amorphous Co85B11C4
functional: ML-r2SCAN
remark: a learned potential made the glass; the modulus is about 15% above a fully relaxed glass's
E-modulus: 165 GPa

a-GaHfSiTe (atomic ratio Ga:Hf:Si:Te = 25:5:37:33)
functional: ML-r2SCAN+rVV10
remark: a learned potential made the glass
E-modulus: 51.3 GPa

a-In–Ti–Si–O (19.8 at.% In, 8.4 at.% Ti, 8.4 at.% Si and 63.4 at.% O)
functional: ML-r2SCAN+rVV10
remark: a learned potential made the glass
E-modulus: 100 GPa

a-AlSnSbTe (atomic ratio Al:Sn:Sb:Te = 26:9:6:59)
functional: ML-r2SCAN+rVV10
remark: a learned potential made the glass
E-modulus: 26.1 GPa

amorphous Co89B7W4
functional: ML-r2SCAN
remark: a learned potential made the glass; the modulus is about 15% above a fully relaxed glass's
E-modulus: 165 GPa

a-FeCoSiB (atomic ratio Fe:Co:Si:B = 39:10:20:31)
functional: ML-r2SCAN
remark: a learned potential made the glass; the modulus is about 15% above a fully relaxed glass's
E-modulus: 206 GPa

amorphous C15H29Si43N13 at 2.484 g/cm³
functional: ML-r2SCAN+rVV10
remark: a learned potential made the glass
E-modulus: 149 GPa

a-Y–Hf–Lu–O (21.7 at.% Y, 9.5 at.% Hf, 6.9 at.% Lu and 61.9 at.% O)
functional: ML-r2SCAN+rVV10
remark: a learned potential made the glass
E-modulus: 121 GPa

a-W–Ti–La–O (15.1 at.% W, 9.3 at.% Ti, 4.7 at.% La and 70.9 at.% O)
functional: ML-r2SCAN+rVV10
remark: a learned potential made the glass
E-modulus: 53 GPa

amorphous Ge33Te36Sb31
functional: ML-r2SCAN+rVV10
remark: a learned potential made the glass
E-modulus: 30.0 GPa

a-Ga₁₄In₄Ge₃Se₇₉
functional: ML-r2SCAN+rVV10
remark: a learned potential made the glass
E-modulus: 18.8 GPa

a-Ge–W–O (16.6 at.% Ge, 12.5 at.% W and 70.8 at.% O)
functional: ML-r2SCAN+rVV10
remark: a learned potential made the glass
E-modulus: 38.5 GPa

a-Hf–Zr–Al–Ta–O (13.3 at.% Hf, 9.5 at.% Zr, 7.8 at.% Al, 3.4 at.% Ta and 65.9 at.% O)
functional: ML-r2SCAN+rVV10
remark: a learned potential made the glass
E-modulus: 141 GPa

amorphous Si64Hf36 oxynitride with 66% N
functional: ML-r2SCAN+rVV10
remark: a learned potential made the glass
E-modulus: 169 GPa

a-Al–Si–Zr–O–N (17 at.% Al, 15.4 at.% Si, 7.1 at.% Zr, 40.5 at.% O and 20 at.% N)
functional: ML-r2SCAN+rVV10
remark: a learned potential made the glass
E-modulus: 150 GPa

a-SiBP (atomic ratio Si:B:P = 76:16:8)
functional: ML-r2SCAN
remark: a learned potential made the glass; the modulus is about 15% above a fully relaxed glass's
E-modulus: 100 GPa

a-Si–Ta–O (27.3 at.% Si, 5.2 at.% Ta and 67.5 at.% O)
functional: ML-r2SCAN+rVV10
remark: a learned potential made the glass
E-modulus: 66 GPa

a-TiCuSrP (atomic ratio Ti:Cu:Sr:P = 25:9:9:57)
functional: ML-r2SCAN
remark: a learned potential made the glass; the modulus is about 15% above a fully relaxed glass's
E-modulus: 84 GPa

amorphous In70Hf16Sn8Zn6 oxide
functional: ML-r2SCAN+rVV10
remark: a learned potential made the glass
E-modulus: 114 GPa

a-Sn–Nb–Zn–O (15.6 at.% Sn, 10.1 at.% Nb, 9 at.% Zn and 65.3 at.% O)
functional: ML-r2SCAN+rVV10
remark: a learned potential made the glass
E-modulus: 105 GPa

a-Zn–Ga–Sn–In–O (16.4 at.% Zn, 14.3 at.% Ga, 6.3 at.% Sn, 5 at.% In and 58 at.% O)
functional: ML-r2SCAN+rVV10
remark: a learned potential made the glass
E-modulus: 108 GPa

amorphous Co83B14W3
functional: ML-r2SCAN
remark: a learned potential made the glass; the modulus is about 15% above a fully relaxed glass's
E-modulus: 172 GPa

amorphous C93B3Si4 at 3.424 g/cm³
functional: ML-r2SCAN+rVV10
remark: a learned potential made the glass
E-modulus: 714 GPa

a-AsTeSe (atomic ratio As:Te:Se = 39:11:50)
functional: ML-r2SCAN+rVV10
remark: a learned potential made the glass
E-modulus: 15.6 GPa